These notes report only estimates from a machine-learned model of what the named methods would give, not calculations or measurements. Some random noise has been added.

Note on the Sn$_{\mathrm{Si}}$-W$_{\mathrm{Si}}$ associate in zinc blende Si$_{0.5}$Ge$_{0.5}$ (ordered alloy): binding energy of the complex (neutral pair from neutral constituents, positive if bound) with estimated HSE is 0.1 eV.
As for a vacant site bordered by one Bi and one B in substitutional positions in silicon, the cluster binding energy (isolated neutral vacancy and dopants minus the neutral cluster) with estimated HSE comes out at 3.19 eV.
The table lists the estimated HSE binding energy (positive if they attract) (between neutral defects) for Ag on Si's site next to Ta on Si's site in zinc-blende SiGe (F-43m, an ordered alloy) as 1.18 eV.
Turning to substitutional B complexed with substitutional Ga (BSi–GaSi) in diamond cubic elemental silicon (Fd-3m, #227), the estimated HSE association energy for neutral defects (positive = bound) amounts to about 0.5 eV.
The estimated HSE prediction for the overall binding energy of the vacancy-dopant cluster Sb2TeV in diamond cubic Si (Fd-3m) (remark: all defects neutral) is 5.8 eV.
When the complex formed when an extra Zr atom between lattice sites joins a vacant site bordered by one Se in substitutional positions in diamond cubic Si is treated with estimated HSE, the attachment energy (one extra neutral interstitial joining a neutral cluster, positive if bound) is 2.89 eV.
